ML-r2SCAN+U gives the (20-1) surface of Ca2ScWO6 in C2/m an ionization potential of 3.2 eV.
ML-DFT-r2SCAN gives the (11-21) surface of Zr2TiO6 in P-62m an ionization potential of 7.1 eV.
ML-DFT-r2SCAN gives MgY2NSe2Br (201) in P-1, no. 2 an ionization potential of 5.3 eV.
ML-r2SCAN+rVV10 predicts that HfCaSiO5 (110) in C2/c, no. 15 has an ionization potential of 6.6 eV.